monoclinic InGa3N4 (Cm), H(i) / ML-DD-RSH-CAM (remark: further charges may be stable) / (+/0) thermodynamic transition level above the valence band edge: 2.41 eV